Estimated by a model fitted to DFT

We ran ML-estimated r²SCAN+rVV10 on a film of cubic Ca (111) on trigonal SrZn2P2 (0001) (remark: this method failed a lab check: work of separation) and found that its work of separation is 1.69 J/m². When Im-3m Nb(110) on Cmcm ScGe(001) is calculated with ML-estimated r²SCAN+rVV10, the work of separation is 2.84 J/m². We ran ML-estimated r²SCAN+rVV10 on a film of hexagonal Ti2InN (0001) on cubic YPd3 (111) and found that its work of separation is 3.77 J/m². When a film of cubic TiC (100) on hexagonal Sr (10-10) is calculated with ML-estimated r²SCAN+rVV10, the work of separation is 1.51 J/m².